A fitted model's guesses for known or invented materials (not calculations):

tetragonal Fe7Ni4PdN3 (P4/mmm) by ML-r2SCAN meta-GGA → bulk modulus 204 GPa